Estimates for ideal, clean interfaces

[estimated r2SCAN+rVV10] Cu3Au(111)/NbC(110) (rock salt structure) (remark: this method has passed no lab check, and failed one on pairs that react): separation work = 3.34 J/m2
[estimated r2SCAN+rVV10] Ge(110) (Fd-3m)/CdTe(110) (F-43m) junction: ideal work of separation (W_sep) = 0.87 J/m2